Learned estimates of DFT results.

When Cl on the O site in monoclinic Pb₂TaO₈P₂Cl in P2₁ is calculated with ML-DD-RSH-CAM (remark: further charges may be stable), the acceptor ionization energy (0/−) is 4.80 eV.
We ran ML-r²SCAN with HSE06 band edges on a missing F atom in orthorhombic AgBa₂F₈ in Immm (remark: further charges may be stable) and found that its acceptor ionization energy (0/−) is 3.02 eV.
When an Au atom occupying an Y lattice site in monoclinic Al₇YN₈ in Cm is calculated with ML-DD-RSH-CAM (remark: further charges may be stable), the acceptor ionization energy (0/−) is 2.57 eV.
We ran ML-r²SCAN with HSE06 band edges on Li on the vanadium site in orthorhombic VLi₂RbS₄ in Ama2 (remark: further charges may be stable) and found that its acceptor ionization energy (0/−) is 1.54 eV.
When a La atom occupying a Ga lattice site in triclinic Ga₂₇As₂₆N in P1 is calculated with ML-DD-RSH-CAM (remark: further charges may be stable), the acceptor ionization energy (0/−) is 1.45 eV.
When interstitial O in β-GaAgO₂ is calculated with ML-r²SCAN with HSE06 band edges (remark: further charges may be stable), the acceptor ionization energy (0/−) is 1.42 eV.
When a N atom occupying an O lattice site in rhombohedral Ac₂O₃ in R3̄c is calculated with ML-r2SCAN (remark: further charges may be stable), the acceptor ionization energy (0/−) is 2.13 eV.
When a N atom occupying a S lattice site in hexagonal NbLiS₂ in P6₃/mmc is calculated with ML-r²SCAN with HSE06 band edges (remark: further charges may be stable), the acceptor ionization energy (0/−) is 0.03 eV.
We ran ML-HSE06 on a missing Sc atom in orthorhombic ScInLiSe₃ in Cmcm (remark: further charges may be stable) and found that its acceptor ionization energy (0/−) is 0.35 eV.
When a missing Cu atom in tetragonal LaCuSiS₄ in I4̄ is calculated with ML-DD-RSH-CAM (remark: further charges may be stable), the acceptor ionization energy (0/−) is 0.47 eV.
When Se on the Zr site in trigonal ZrSeS in P3̄m1 is calculated with ML-HSE06 (remark: further charges may be stable), the acceptor ionization energy (0/−) is 0.90 eV.
When In on Sn's site in Cu2CdSnTe4 in I-42m is calculated with ML-HSE06 (remark: further charges may be stable), the acceptor ionization energy (0/−) is 0.03 eV.
When a missing O atom in monoclinic C₂H₆OS in P2₁/c is calculated with ML-DD-RSH-CAM (remark: further charges may be stable), the acceptor ionization energy (0/−) is 6.91 eV.
When N on the Ti site in orthorhombic Ti₂ON₂ in Cmc2₁ is calculated with ML-HSE06 (remark: further charges may be stable), the acceptor ionization energy (0/−) is 1.76 eV.
We ran ML-HSE06 on Ru on O's site in Cd3(AsO4)2 in P21/c (remark: further charges may be stable) and found that its acceptor ionization energy (0/−) is 3.11 eV.
We ran ML-r²SCAN with HSE06 band edges on interstitial H in pyrite-type ZnO₂ (remark: further charges may be stable) and found that its acceptor ionization energy (0/−) is 1.02 eV.
We ran ML-HSE06 on Zn vacancy in ZnIn2TeSe3 in P1 (remark: further charges may be stable) and found that its acceptor ionization energy (0/−) is 0.58 eV.
When a Fe atom occupying a W lattice site in tetragonal WIn₂O₆ in P4₂/mnm is calculated with ML-r²SCAN with HSE06 band edges (remark: further charges may be stable), the acceptor ionization energy (0/−) is 0.88 eV.
We ran ML-HSE06 on a Ti atom occupying a Ga lattice site in cubic Al₃GaN₄ in P4̄3m (remark: further charges may be stable) and found that its acceptor ionization energy (0/−) is 4.61 eV.
When a C atom occupying an O lattice site in orthorhombic Nb₃KO₈ in Cmcm is calculated with ML-r²SCAN with HSE06 band edges (remark: further charges may be stable), the acceptor ionization energy (0/−) is 2.90 eV.
When a Li atom occupying a Zn lattice site in tetragonal ZnGeAs₂ in I4̄2d is calculated with ML-HSE06 (remark: further charges may be stable), the acceptor ionization energy (0/−) is 0.02 eV.
When a Ni atom occupying an Ag lattice site in tetragonal AlAg₂BS₄ in I4̄ is calculated with ML-r²SCAN with HSE06 band edges (remark: further charges may be stable), the acceptor ionization energy (0/−) is 2.55 eV.
When interstitial N in monoclinic Ge₃O₃N₂ in Cm is calculated with ML-HSE06 (remark: further charges may be stable), the acceptor ionization energy (0/−) is 2.74 eV.
We ran ML-r²SCAN+rVV10 with HSE06 band edges on N on O's site in GdBi3O6 in Cm (remark: further charges may be stable) and found that its acceptor ionization energy (0/−) is 1.05 eV.
When Se on Si's site in V2SiSe4 in Pnma is calculated with ML-r²SCAN with HSE06 band edges (remark: further charges may be stable), the acceptor ionization energy (0/−) is 1.03 eV.
When a N atom occupying an O lattice site in rhombohedral Al₁₀ZnO₁₆ in R3m is calculated with ML-HSE06 (remark: further charges may be stable), the acceptor ionization energy (0/−) is 1.84 eV.
When a Sc atom occupying a Ca lattice site in orthorhombic CaKF₃ in Pnma is calculated with ML-r²SCAN with HSE06 band edges (remark: further charges may be stable), the acceptor ionization energy (0/−) is 8.69 eV.
When S on the Al site in tetragonal AlAuS₂ in P4̄m2 is calculated with ML-HSE06 (remark: further charges may be stable), the acceptor ionization energy (0/−) is 0.49 eV.
When a B atom occupying a Te lattice site in tetragonal VNbCu₆Te₈ in P4̄2m is calculated with ML-r²SCAN+rVV10 with HSE06 band edges (remark: further charges may be stable), the acceptor ionization energy (0/−) is 0.22 eV.
We ran ML-r²SCAN with HSE06 band edges on a Si atom occupying a Sb lattice site in cubic NiScSb in F4̄3m (remark: further charges may be stable) and found that its acceptor ionization energy (0/−) is 0.01 eV.
When a Co atom occupying a Na lattice site in monoclinic Na₃BO₃ in P2₁/c is calculated with ML-HSE06 (remark: further charges may be stable), the acceptor ionization energy (0/−) is 4.82 eV.
We ran ML-r²SCAN with HSE06 band edges on an Ag atom occupying a P lattice site in tetragonal BeLiP in P4/nmm (remark: further charges may be stable) and found that its acceptor ionization energy (0/−) is 1.17 eV.